ML-DFT-r2SCAN predicts that the (201) surface plane of Co2ScO2(SbO3) [Pbam] has an ionization energy of 4.58 eV.